Estimated by a model fitted to DFT

According to surrogate HSE06 hybrid DFT, interstitial Co next to interstitial Na in CaF2 (Fm-3m) has a complex binding energy for (Coᵢ-Naᵢ)••• formed from Coᵢ•• + Naᵢ• (positive = bound) of -0.75 eV.

According to ML-estimated HSE06 hybrid DFT, La on Si's site next to Zn on Si's site in diamond cubic Si (Fd-3m) has a complex binding energy for (La_Si-Zn_Si)• formed from La_Si• + Zn_Si× (positive = bound) of 2.23 eV.

According to surrogate HSE06 hybrid DFT, Mg on Al's site next to interstitial Li in wurtzite AlN (P63mc) has a complex binding energy for (Mg_Al-Liᵢ)• formed from Mg_Al× + Liᵢ• (positive = bound) of 0.3 eV.

According to estimated HSE06 hybrid DFT, N on Si's site next to interstitial Mn in Si2N2O (Cmc21) has a complex binding energy for neutral defects (positive = bound) of 4.71 eV.

At the ML-HSE06 hybrid DFT level, N on C's site next to O on C's site in C (Fd-3m) shows a complex binding energy for (N_C-O_C)′ formed from N_C× + O_C′ (positive = bound) of 4.43 eV.

According to estimated HSE06 hybrid DFT, P on Ga's site next to Si on As's site in zinc-blende GaAs (F-43m) has a complex binding energy for EF = Ev + Eg/2 (positive = bound) of 1.07 eV.

At the ML-HSE06 hybrid DFT level, a C atom occupying an O lattice site complexed with a Lu atom occupying a Hf lattice site (CO–LuHf) in o-hafnium(IV) oxide (Pca2₁) shows a complex binding energy for (C_O-Lu_Hf)× formed from C_O• + Lu_Hf′ (positive = bound) of 0.39 eV.

At the surrogate HSE06 hybrid DFT level, an I atom occupying an O lattice site complexed with a missing O atom (IO–VO) in rutile tin(IV) oxide shows a complex binding energy for (I_O-v_O)• formed from I_O• + v_O× (positive = bound) of 0.93 eV.

According to estimated HSE06 hybrid DFT, an Au atom occupying a C lattice site complexed with a Zn atom occupying a Si lattice site (AuC–ZnSi) in 4H-carborundum (P6₃mc) has a complex binding energy for neutral defects (positive = bound) of 2.97 eV.

According to ML-predicted HSE06 hybrid DFT, Mg on Cd's site next to interstitial Be in zinc-blende CdTe (F-43m) has a complex binding energy for (Mg_Cd-Beᵢ)•• formed from Mg_Cd× + Beᵢ•• (positive = bound) of 0.09 eV.

According to estimated HSE06 hybrid DFT, a La atom occupying a Hf lattice site complexed with a Sr atom occupying a Hf lattice site (LaHf–SrHf) in hafnon (hafnium(IV) silicate) has a complex binding energy for (La_Hf-Sr_Hf)′′′ formed from La_Hf′ + Sr_Hf′′ (positive = bound) of -0.63 eV.

At the ML-estimated HSE06 hybrid DFT level, B on Si's site next to Br on N's site in beta-Si3N4 (P63/m) shows a complex binding energy for p-type limit, EF = Ev (positive = bound) of 1.86 eV.

At the surrogate HSE06 hybrid DFT level, a Mg atom occupying a W lattice site complexed with a Zr atom occupying a W lattice site (MgW–ZrW) in 2H-tungsten(IV) sulfide (P6₃/mmc) shows a complex binding energy for (Mg_W-Zr_W)′′ formed from Mg_W′ + Zr_W′ (positive = bound) of 0.45 eV.

At the ML-HSE06 hybrid DFT level, an Ag atom occupying an In lattice site complexed with a Si atom occupying an In lattice site (AgIn–SiIn) in zinc blende indium monophosphide shows a complex binding energy for (Ag_In-Si_In)′ formed from Ag_In′′ + Si_In• (positive = bound) of 0.64 eV.

At the ML-predicted HSE06 hybrid DFT level, an Al atom occupying a Ge lattice site complexed with a C interstitial defect (Al_Ge–Cᵢ) in rutile germanium(IV) oxide shows a complex binding energy for n-type limit, EF = Ec (positive = bound) of 0.33 eV.

At the surrogate HSE06 hybrid DFT level, an Ag atom occupying an Y lattice site complexed with a C atom occupying an O lattice site (AgY–CO) in cubic yttrium sesquioxide (Ia-3) shows a complex binding energy for (Ag_Y-C_O)•••• formed from Ag_Y′′ + C_O•••••• (positive = bound) of 4.07 eV.

According to estimated HSE06 hybrid DFT, an I atom occupying an As lattice site complexed with a Te atom occupying an As lattice site (IAs–TeAs) in CuAu-I ordered InGaAs₂ (P-4m2) (alloy with ordered site occupancy) has a complex binding energy for EF = Ev + Eg/2 (positive = bound) of -0.63 eV.

At the estimated HSE06 hybrid DFT level, a substitutional In atom complexed with a native Ge interstitial (In_Ge–Geᵢ) in diamond-cubic germanium shows a complex binding energy for neutral defects (positive = bound) of 1.13 eV.

According to ML-predicted HSE06 hybrid DFT, a missing S atom complexed with a N interstitial defect (v_S–Nᵢ) in zinc blende ZnS (F-43m) has a complex binding energy for (v_S-Nᵢ)•• formed from v_S•• + Nᵢ× (positive = bound) of 1.23 eV.

At the ML-estimated HSE06 hybrid DFT level, P on Ga's site next to interstitial H in beta-Ga2O3 (C2/m) shows a complex binding energy for neutral defects (positive = bound) of 0.85 eV.

According to ML-estimated HSE06 hybrid DFT, an Al atom occupying a B lattice site complexed with a F interstitial defect (Al_B–Fᵢ) in h-boron nitride (P6₃/mmc) has a complex binding energy for neutral defects (positive = bound) of 1.06 eV.

At the ML-HSE06 hybrid DFT level, a Sb atom occupying a La lattice site complexed with a Sr atom occupying a La lattice site (SbLa–SrLa) in rhombohedral perovskite lanthanum aluminium oxide shows a complex binding energy for (Sb_La-Sr_La)•• formed from Sb_La•• + Sr_La× (positive = bound) of 0.25 eV.

At the ML-estimated HSE06 hybrid DFT level, a Si atom occupying a Hf lattice site complexed with a N interstitial defect (Si_Hf–Nᵢ) in HfZrO₄ (hafnium zirconate) (Pc) (alloy with ordered site occupancy) shows a complex binding energy for (Si_Hf-Nᵢ)′ formed from Si_Hf× + Nᵢ′ (positive = bound) of 1.06 eV.

According to ML-estimated HSE06 hybrid DFT, Mg on Be's site next to Ta on Be's site in wurtzite BeO (P63mc) has a complex binding energy for (Mg_Be-Ta_Be)′ formed from Mg_Be× + Ta_Be′ (positive = bound) of 0.72 eV.

At the ML-HSE06 hybrid DFT level, a Ba atom occupying a Zn lattice site complexed with a Na atom occupying a Zn lattice site (BaZn–NaZn) in wurtzite zinc monoxide (P6₃mc) shows a complex binding energy for p-type limit, EF = Ev (positive = bound) of 0.35 eV.

According to ML-predicted HSE06 hybrid DFT, a Re atom occupying a Mo lattice site complexed with a W atom occupying a Mo lattice site (ReMo–WMo) in 2H-moly disulfide has a complex binding energy for (Re_Mo-W_Mo)× formed from Re_Mo× + W_Mo× (positive = bound) of -0.17 eV.

According to ML-predicted HSE06 hybrid DFT, Ga on Cu's site next to Sn on Cu's site in Cu2O (Pn-3m) has a complex binding energy for (Ga_Cu-Sn_Cu)′ formed from Ga_Cu× + Sn_Cu′ (positive = bound) of 0.15 eV.

At the ML-estimated HSE06 hybrid DFT level, a Hf atom occupying a Ti lattice site complexed with a P atom occupying a Ti lattice site (HfTi–PTi) in tetragonal strontium titanium trioxide (I4/mcm) shows a complex binding energy for (Hf_Ti-P_Ti)′ formed from Hf_Ti× + P_Ti′ (positive = bound) of -0.05 eV.

According to ML-predicted HSE06 hybrid DFT, an arsenic divacancy (VAs–VAs) in zinc blende aluminium arsenide has a complex binding energy for (v_As-v_As)× formed from v_As′ + v_As• (positive = bound) of 1.15 eV.

According to ML-estimated HSE06 hybrid DFT, an O atom occupying a Sb lattice site complexed with a Si atom occupying a Ga lattice site (OSb–SiGa) in zinc blende gallium(III) antimonide has a complex binding energy for n-type limit, EF = Ec (positive = bound) of 0.88 eV.

At the surrogate HSE06 hybrid DFT level, a B atom occupying a Si lattice site complexed with a Na interstitial defect (B_Si–Naᵢ) in zinc blende SiGe (alloy with ordered site occupancy) shows a complex binding energy for EF = Ev + Eg/2 (positive = bound) of 0.34 eV.

According to ML-predicted HSE06 hybrid DFT, a Nb atom occupying a Zr lattice site complexed with a W atom occupying a Zr lattice site (NbZr–WZr) in monoclinic zirconium(IV) oxide has a complex binding energy for (Nb_Zr-W_Zr)× formed from Nb_Zr× + W_Zr× (positive = bound) of 0.09 eV.